Calculated results with some random noise added

corundum (Al2O3), hafnium substitutional on aluminum next to a calcium substitutional on aluminum by approximate HSE → donor level (0/1+) above E_v 0.48 eV